{"formula": "crystalline Mo3Pd deposited on ZrO2", "xc": "ML-r2SCAN", "remark": "a learned potential made the glass", "unrelaxed work of separation [J/m²]": 2.7}
{"formula": "largely disordered BiOs deposited on Al2O3", "xc": "ML-r2SCAN", "remark": "a learned potential made the glass", "unrelaxed work of separation [J/m²]": 0.4}
{"formula": "crystalline Mo3YW4 deposited on ZrO2", "xc": "ML-r2SCAN", "remark": "a learned potential made the glass", "unrelaxed work of separation [J/m²]": 3.5}
{"formula": "crystalline Ir3Cu deposited on Al2O3", "xc": "ML-r2SCAN", "remark": "a learned potential made the glass", "unrelaxed work of separation [J/m²]": 1.2}
{"formula": "largely disordered ZrTi deposited on ZrO2, interfacial oxygen 4.5 nm⁻²", "xc": "ML-r2SCAN", "remark": "a learned potential made the glass", "unrelaxed work of separation [J/m²]": 4.1}
{"formula": "PtSi3 on amorphous ZrO2", "xc": "ML-r2SCAN", "remark": "a learned potential made the glass", "unrelaxed work of separation [J/m²]": 2.3}
{"formula": "crystalline Ti3WN4 deposited on Al2O3", "xc": "ML-r2SCAN", "remark": "a learned potential made the glass", "unrelaxed work of separation [J/m²]": 1.4}
{"formula": "largely disordered CaMo on amorphous HfO2 with 7 O/nm² between them", "xc": "ML-r2SCAN", "remark": "a learned potential made the glass", "unrelaxed work of separation [J/m²]": 3.1}